Surrogate-model predictions for possibly hypothetical materials

* triclinic Er2MgS2O14Cr2 in P-1: ML-r2SCAN and HSE06 electronic contribution to the dielectric constant 3.2
* Hf3CuBe5 in P-62m: ML-r2SCAN plasma energy ħω_p 3.8 eV
* ReO3 on a Si(110) substrate, with As segregation: ML-r2SCAN γ_int -3.3 J m-2
* PbSnxTi1−xO3 (x = 0.5)/LaScO3 on a (001) Ba0.5Ca0.5HfO3 substrate: an ML model of a dielectric-dependent hybrid with spin–orbit coupling (remark: this method failed a lab check) ΔEc (LaScO3 relative to PbSn0.5Ti0.5O3) 2.3 eV
* orthorhombic Li8As2Po in Immm, arsenic monovacancy (V_As): ML-HSE06 (remark: further charges may be stable) acceptor ionization energy (0/1-) 1.9 eV
* orthorhombic Bi3O2F5 in Pnma: ML-HSE06 estimated energy gap 4.9 eV
* CuZn(110)–corundum-type In2O3(0001) interface: ML-r2SCAN+rVV10 with HSE06 band edges n-SBH -0.3 eV
* MnPd12Sb3 in P-62m, (11-21) surface: ML-r2SCAN vacuum work function 4.7 eV
* orthorhombic UCoS3 in Pnma: ML-r2SCAN estimated energy gap 0.0 eV
* monoclinic Au3Ca8Si12 in P2, neutral calcium monovacancy (V_Ca), Ca-rich growth conditions: ML-r2SCAN defect formation energy 3.1 eV
* trigonal Rb2TeO3 in P-3, rubidium monovacancy (V_Rb), at the defect's most favorable μ limit: ML-r2SCAN with HSE06 band edges (remark: further charges may be stable) ΔHf (EF = E_VBM + Eg/2) 0.5 eV
* monoclinic H7Au6C2O3 in P21/c: ML-r2SCANh (remark: without LO-TO splitting) maximum zone-center phonon frequency (no LO-TO splitting) 3228 1/cm